Estimates for ideal, clean interfaces

crystal & functional & remark & W$_{sep}$ [J m⁻²] \\
\hline
Nb$_3$Al$_2$C(110) grown on Co$_2$FeAl(110) & surrogate r2SCAN+rVV10 & - & 3.56 \\
Pm-3m ScAl3(111) on R-3m Th3N4(0001) & surrogate r2SCAN+rVV10 & this method failed a lab check: work of separation & 1.52 \\
Fm-3m Pb(100) on Pm-3m TmMg(100) & surrogate r2SCAN+rVV10 & - & 2.03 \\
P4/mbm YB4(001) on I41/amd MoB(001) & surrogate r2SCAN+rVV10 & - & 3.23 \\
PdSb$_2$(100) grown on LaSb(100) & surrogate r2SCAN+rVV10 & - & 1.18 \\
CoSi$_2$(110) grown on YPt$_2$(100) & surrogate r2SCAN+rVV10 & - & 3.49 \\
Ni(100) grown on CuAl(10-1) & surrogate r2SCAN+rVV10 & - & 4.14 \\
Li(110) grown on Dy$_2$O$_3$(110) & surrogate r2SCAN+rVV10 & this method failed a lab check: work of separation & 1.46 \\